Estimated by a model fitted to DFT

We ran estimated r2SCAN+rVV10 on rhombohedral indium monoselenide (0001) on top of trigonal praseodymium oxysulfide (0001) and found that its work of separation is 0.5 J/m².
We ran estimated r2SCAN+rVV10 on B1 terbium monotelluride (100) on top of cubic potassium chloride (110) (remark: this method failed a lab check: work of separation) and found that its work of separation is 0.35 J/m².
We ran estimated r2SCAN+rVV10 on Pm-3m LaPb3(100) on C2/c BiVO4(010) (remark: this method failed a lab check: work of separation) and found that its work of separation is 1.55 J/m².
When monoclinic hafnium tritelluride (001) on top of orthorhombic strontium stannate (001) is calculated with estimated r2SCAN+rVV10 (remark: this method failed a lab check: work of separation), the work of separation is 0.4 J/m².